At the ML-r2SCAN+rVV10 level, the (10-2) surface of C14H17N3O5 (P-1) (from the bulk band edges) shows an ionization potential of 5.45 eV.
At the ML-r2SCAN, quasi-harmonic to first order level, Zn3Co (P6_3/mmc) shows a mean linear thermal expansion at 300 K by r2SCAN of 18.0 10⁻⁶/K.
At the ML-r²SCAN level, Hf2S(10-12) (P6_3/mmc) shows a work function of 3.76 eV.
At the ML-HSE06 on a learned potential's paths level, interstitial F diffusion in SnY3Li3F16 (P-4) (ion charge: 2, path: the easiest) shows a migration barrier of 0.34 eV.
At the ML-r2SCAN+U level, VMnAsO6(10-13) (P-31c) shows an ionization potential of 6.83 eV.
At the ML-r2SCAN+rVV10 level, Mg5Y2(1 1 0) (Ibam) shows a surface energy of 1.02 J/m².
According to ML-r²SCAN, Fe52Co20B28 amorphous alloy (at.%) (remark: a learned potential made the glass) has a formation energy of -0.02 eV/atom.
At the ML-r²SCAN level, a dilute Si dopant in Ru (P6_3/mmc) shows a heat of solution from its element of -0.48 eV.
According to ML-HSE, IrPtCa2O6 (P2_1/c) has a predicted band gap of 1.20 eV.
According to ML-r2SCAN+rVV10 with HSE06 band edges, Fm-3m K2O(111) on Fm-3m AgBr(111) has a valence offset (film less substrate) of 1.06 eV.
According to ML-r²SCAN, the Nb3La/a-ZrO2 interface (remark: a learned potential made the glass) has a unrelaxed work of separation of 3.05 J/m².
At the ML-r2SCAN+rVV10 level, Cs2AgAuI6 (I4/mmm) shows a mean electron effective mass of 0.231 electron masses.
According to ML-r²SCAN, AgY6Ge2 (P-62m) has a plasma frequency of 2.02 eV.
At the ML-r2SCAN+rVV10 with HSE06 band edges level, the Sc2Se3(001)/Mg2Si(110) heterointerface shows a valence offset (film less substrate) of -0.89 eV.
According to ML-r²SCAN, In7Te3Ir2Rh2Au6 (I4/m) has a predicted band gap of 0.00 eV.
According to ML-HSE, the Cu_Cd defect in CdSe (F-43m) (remark: further charges may be stable) has a transition level above valence band (+1/0) of 0.01 eV.